MnMoN2 (manganese molybdenum nitride) (Pbcm) by ML-r2SCAN => volume scaling exponent of the magnetic moment 0.46
ordered Ga0.75Al0.25As (P-43m), Si incorporated on the Ga sublattice, in the growth that favours it most by ML-r²SCAN with HSE06 band edges (remark: further charges may be stable) => energy of formation for net charge +1 with the electron chemical potential at the VBM -0.44 eV
LiCa2AlF8 (Cmmm) by ML-HSE06 => estimated smallest direct gap 9.46 eV
Zn2FeO4 (zinc iron oxide) (Imma) by ML-r²SCAN+U+rVV10 => estimated smallest direct gap 0.50 eV
Rb2In3PaSe6 (rubidium indium protactinium selenide) (C2/m) by ML-r²SCAN+rVV10 => energy separation to the next conduction band 0.08 eV
In0.4375Ga0.5625As0.75P0.25–ZnS0.3125Se0.4375Te0.25 heterointerface, pseudomorphic on GaAs(110) by ML-HSE06 + SOC => estimated band gap Eg of the first layer 1.09 eV
Li5Ge2 (lithium germanide) (Cmmm) by ML-r2SCAN => modulus of hydrostatic compression 34 GPa
Na2Al(CO3)(PO4) (P21/m) by ML-r²SCAN + SOC => conduction-band spin splitting 0.0 meV
Hf-Ni-In-Sn compound HfNiInSn (Pmmm) by ML-r2SCAN => reflectivity (633 nm) 53.2 %
Cs5K2MgH9 (cesium potassium magnesium hydride) (Pmm2) by ML-r²SCAN+rVV10 shifted to the HSE06 gap => optical constant n at 589 nm 1.74
RbGdW2O8 (rubidium gadolinium tungsten oxide) (I-4), neutral vacancy on the Rb sublattice by ML-r2SCAN => change in net magnetic moment per vacancy -0.045 μB
double perovskite Ca3WO6 (010)/cubic ScAuSn (110) interface by ML-r²SCAN+rVV10 => interfacial dipole energy -0.98 eV